Surrogate-model predictions

Within ML-estimated HSE06, Sr on In's site next to interstitial O in zinc-blende InP is found to have a reaction energy gain for Sr_In(+1) + O_i(0) → Sr_In–O_i(+1) of 0.55 eV.

Within ML-predicted HSE06, Mg on the W sublattice next to a single C atom replacing Se in 2H-WSe2 is found to have a stabilization energy of the pair in C_Se(0) + Mg_W(-1) → C_Se–Mg_W(-1) of 0.74 eV.